Estimates, from a fitted model

# ML-estimated melting point T_m [K]; ML-estimated Debye temperature [K]; ML-estimated isotropic shear modulus [GPa]; ML-estimated thermal conductivity κ [W/(m K)]
CaZn: 930 260 17.6 68
NdMn2: 1268 230 26.7 3.52
Co3Sn1.51In0.49S2: 1215 340 58 2.09
Pt3Br2: 916 150 18.0 12.7
Cs2Se: 919 110 5.8 0.78
K6Ta4Ge5O21: 1599 420 49.9 2.49
SrSb: 1483 210 20.4 1.82
LaMn2: 1204 220 24.3 3.41
HfB4O8: 1571 730 113 7.2
YRu: 1854 280 45.6 69
SeF6: 154 150 4.27 1.47
In5Br9: 533 110 5.8 0.85
RbPrF4: 1272 290 25.3 2.20
Ta3BrO7: 1853 320 58 2.52
Ni2C: 1393 450 72 26.5
Au0.94Sb0.06: 1126 150 23.7 75
Ca5Y3Ga9Co: 1217 310 36.2 5.4
Cs2TeH6: 536 130 4.99 1.40
CoP0.04As0.96: 1292 400 78 11.2
K3BiCl6: 763 170 7.7 0.59
PrCs3Br6: 1035 110 6.0 0.462
TiZn2O: 1474 400 64 11.3
Ba2SbInS5: 1235 230 21.3 0.82
In2FeTe4: 1029 170 15.4 1.67